- Bi2K4O5 [P-1]: ML-r2SCAN+rVV10 elastic shear modulus 16.3 GPa
- ordered NaZnAs0.75P0.25 [P4/nmm]: ML-r2SCAN electronic dielectric constant 8.8
- HfMgN [I41md]: ML-r2SCAN, quasi-harmonic to first order average linear CTE at 300 K (r2SCAN) 7.0 10⁻⁶/K
- La3NNi3P8Rh4Y [P3m1]: ML-r2SCAN plasma frequency ω_p 2.90 eV
- Cd2LuNi8Sc [F-43m]: ML-r2SCAN plasma frequency ω_p 3.51 eV
- Bi4FeS7 [C2/m]: ML-r2SCAN electronic dielectric constant 11.8
- Ge(111)/PdSb interface: ML-r2SCAN with HSE06 band edges (remark: this method failed a lab check) electron injection barrier 0.65 eV
- CsPd2F5 [Imma], Pd and Cs on each other's sites, charge: 0: ML-r2SCAN site-exchange energy for two neighboring atoms 3.13 eV
- RbBr(100)/tetragonal ZrO2(001): ML-r2SCAN+rVV10 with HSE06 band edges VBO (RbBr relative to ZrO2) 1.38 eV
- Mn4Se3S2 [C2/m]: ML-r2SCAN ΔE_f -0.87 eV atom⁻¹
- ClFH10Li18NNiP10 [P1]: ML-r2SCAN+rVV10 predicted E_gap 0.23 eV
- NdO8P2Rb3 [R3], (01-12) surface plane, from the bulk band edges: ML-HSE06 (remark: 4f levels left out) valence band maximum below the vacuum level 5.99 eV
- AlCuSeTe [I212121], As incorporated on the Te sublattice: an ML model of the study of a defect (r2SCAN+rVV10, against HSE06's band edges) (remark: further charges may be stable) defect formation energy (DFE) with E_F at the center of the band gap, under defect-favoring growth conditions 0.31 eV
- GaF3(10-14)/CdSnP2(100): ML-r2SCAN+rVV10 with HSE06 band edges VBO (GaF3 relative to CdSnP2) -5.60 eV
- FePPd [P-62m]: ML-r2SCAN predicted E_gap 0.00 eV
- a-GaAsSe (atomic ratio Ga:As:Se = 44:7:49): an ML model of a learned potential density 4.55 g/cc